ML-HSE06+D3 predicts that orthorhombic Nb1 O4 Tc1 (Pmma) has an estimated bandgap energy of 1.37 eV.
ML-r2SCAN+rVV10 on a learned potential's paths gives Zn migration by the interstitial mechanism in CdZnSe2 (R3m) (charge: 2, path: the easiest) an E_mig of 0.70 eV.
ML-r2SCAN+rVV10 with HSE06 band edges gives a Sb2Te3(0001)/rhombohedral BaTiO3(11-20) junction a valence-band edge of Sb2Te3 above that of BaTiO3 of 2.23 eV.
ML-HSE06 predicts that monoclinic F8 In2 Ti1 (C2/m) has an electronic dielectric constant of 2.91.
ML-r2SCAN+rVV10 with HSE06 band edges gives TiS3 monolayer/1T-TaS2 (remark: this method failed a lab check) a Schottky barrier Φ_n of 0.59 eV.
ML-r2SCAN predicts that triclinic As2 La1 Mg2 O2 Y1 (P-1) (for T = 300 K) has an isotope-pure lattice thermal conductivity (LTC) of 4.2 W/(m K).
ML-PBEsol + spin-orbit coupling predicts that rhombohedral ordered LaScSi0.5Sn0.5Se (R3m) has a room-temperature resistivity of 48 μΩ cm.
ML-r2SCAN gives Nb5Ge4 (Pnma) an estimated bandgap energy of 0.00 eV.